{"compound": "BaCu4S3", "space_group": "#63", "method": "an ML model of an optimally tuned hybrid with spin-orbit coupling", "predicted bandgap [eV]": 1.0}
{"compound": "BiLaSe3", "space_group": "#62", "method": "ML-HSE06", "predicted bandgap [eV]": 1.6}
{"compound": "Ta2Ga2Ru3Rh7O2", "space_group": "#164", "method": "ML-HSE06", "predicted bandgap [eV]": 0.0}
{"compound": "CaCrF5", "space_group": "#15", "method": "ML-HSE06", "predicted bandgap [eV]": 5.1}